Learned estimates of DFT results for materials that may not exist

| compound | method | remark | result |
|---|---|---|---|
| In0.4375Ga0.5625Sb/Cd0.625Mg0.375Se, strained to In0.9375Ga0.0625Sb (001) | ML-HSE06 + spin-orbit coupling | this method failed a lab check | band offset VBM(In0.4375Ga0.5625Sb) − VBM(Cd0.625Mg0.375Se) 1.43 eV |
| In0.9375Ga0.0625As/In0.625Al0.375Sb, strained to In0.875Al0.125P (110) | ML-HSE06 + spin-orbit coupling | this method failed a lab check | band offset VBM(In0.9375Ga0.0625As) − VBM(In0.625Al0.375Sb) -0.80 eV |
| InAs/Al0.875Ga0.125As0.9375Sb0.0625 on Al0.9375Ga0.0625Sb(001) | ML-HSE06 + spin-orbit coupling | this method failed a lab check | band offset VBM(InAs) − VBM(Al0.875Ga0.125As0.9375Sb0.0625) 0.02 eV |
| In0.125Al0.5Ga0.375As/Al0.75Ga0.25As0.6875Sb0.3125 on GaAs(001) | ML-HSE06 + spin-orbit coupling | this method failed a lab check | band offset VBM(In0.125Al0.5Ga0.375As) − VBM(Al0.75Ga0.25As0.6875Sb0.3125) -0.38 eV |
| In0.25Al0.75P/Si0.9375Sn0.0625 on Si0.5Ge0.5(110) | ML-HSE06 + spin-orbit coupling | this method failed a lab check | band offset VBM(In0.25Al0.75P) − VBM(Si0.9375Sn0.0625) -0.77 eV |
| In0.5Ga0.5As0.5P0.5/In0.4375Ga0.5625P, strained to InP (001) | ML-HSE06 + spin-orbit coupling | this method failed a lab check | band offset VBM(In0.5Ga0.5As0.5P0.5) − VBM(In0.4375Ga0.5625P) 0.10 eV |
| In0.375Ga0.625As/AlP, strained to Zn0.5625Mg0.4375S (001) | ML-HSE06 + spin-orbit coupling | this method failed a lab check | band offset VBM(In0.375Ga0.625As) − VBM(AlP) 1.36 eV |
| In0.8125Ga0.1875As0.9375P0.0625/AlAs on Ge(110) | ML-HSE06 + spin-orbit coupling | this method failed a lab check | band offset VBM(In0.8125Ga0.1875As0.9375P0.0625) − VBM(AlAs) 0.87 eV |
| In0.6875Al0.3125As0.625P0.375/In0.75Al0.25As0.9375P0.0625, strained to InP (001) | ML-HSE06 + spin-orbit coupling | this method failed a lab check | band offset VBM(In0.6875Al0.3125As0.625P0.375) − VBM(In0.75Al0.25As0.9375P0.0625) -0.20 eV |
| In0.1875Ga0.8125Sb/Cd0.875Mg0.125S0.4375Se0.5625, strained to CdTe (001) | ML-HSE06 + spin-orbit coupling | this method failed a lab check | band offset VBM(In0.1875Ga0.8125Sb) − VBM(Cd0.875Mg0.125S0.4375Se0.5625) 1.44 eV |
| GaAs0.6875Sb0.3125/AlAs on Ge(110) | ML-HSE06 + spin-orbit coupling | this method failed a lab check | band offset VBM(GaAs0.6875Sb0.3125) − VBM(AlAs) 1.10 eV |
| AlSb/InAs0.25P0.375Sb0.375 on InP(110) | ML-HSE06 + spin-orbit coupling | this method failed a lab check | band offset VBM(AlSb) − VBM(InAs0.25P0.375Sb0.375) -0.03 eV |